Output of a DFT surrogate for possibly hypothetical materials.

[ML-r2SCAN] Zn2Au (P-3m1): free-carrier plasma frequency = 8.70 eV
[ML-r2SCAN] Ti3CuC (Pm-3m): free-carrier plasma frequency = 2.91 eV
[ML-r2SCAN] NaLiTiTc4Rh (Cmmm): Drude plasma frequency calculated with r2SCAN = 4.66 eV
[ML-r2SCAN] Ce5U4S (I4/m): free-carrier plasma frequency = 2.42 eV
[ML-r2SCAN] Mg4RhZn (I4/mcm): free-carrier plasma frequency = 5.24 eV
[ML-r2SCAN] Ti5Zn4Al (P4/mmm): free-carrier plasma frequency = 3.58 eV
[ML-r2SCAN] Ca4GaSn (C2/c): free-carrier plasma frequency = 2.14 eV
[ML-r2SCAN] SmNi2N2 (I4/mmm): free-carrier plasma frequency = 3.79 eV
[ML-r2SCAN] AuVRhPt (Amm2): free-carrier plasma frequency = 3.18 eV
[ML-r2SCAN] ThPtAuSe5 (P-6m2): free-carrier plasma frequency = 1.28 eV
[ML-r2SCAN] Ba3Mg2In (I-43m): free-carrier plasma frequency = 2.38 eV
[ML-r2SCAN] LaPt7Si2 (I4/mmm): free-carrier plasma frequency = 4.18 eV
[ML-r2SCAN] TaNbNiPt (P6_3mc): free-carrier plasma frequency = 4.05 eV
[ML-r2SCAN] Dy2Y3Ga4Si2Ni5 (Pnma): free-carrier plasma frequency = 2.39 eV
[ML-r2SCAN] Ti5Fe4Al (P4/mmm): free-carrier plasma frequency = 3.22 eV
[ML-r2SCAN] V2CoNi9 (P4/mmm): free-carrier plasma frequency = 2.41 eV